A fitted model's guesses (not simulated directly):

When Bi<sub>3</sub>ScTe<sub>6</sub> [R-3, #148] is calculated with ML-r²SCAN+rVV10, the predicted dE_g^dir/d ln V is 0.9 eV. When AgRuH<sub>7</sub> [P2<sub>1</sub>/c, #14] is calculated with ML-r²SCAN+rVV10, the predicted dE_g^dir/d ln V is 1.0 eV. We ran ML-r²SCAN+U+rVV10 on Rb<sub>3</sub>BiCl<sub>6</sub> [R-3m, #166] and found that its predicted dE_g^dir/d ln V is 0.1 eV. We ran ML-r2SCAN on AgP<sub>2</sub> [P4<sub>3</sub>2<sub>1</sub>2, #96] and found that its predicted dE_g^dir/d ln V is 0.2 eV. We ran ML-r2SCAN on Lu2Ga3O7 [P-1] and found that its predicted dE_g^dir/d ln V is -4.2 eV. We ran ML-r²SCAN+rVV10 on HgYGaTeS<sub>3</sub> [P1, #1] and found that its predicted dE_g^dir/d ln V is -0.6 eV. When (C<sub>2</sub>F<sub>6</sub>OSe)(CF<sub>2</sub>Cl<sub>2</sub>) [P-1, #2] is calculated with ML-r²SCAN+rVV10, the predicted dE_g^dir/d ln V is 0.1 eV. When BaOF [C2/m, #12] is calculated with ML-r2SCAN, the predicted dE_g^dir/d ln V is -0.6 eV.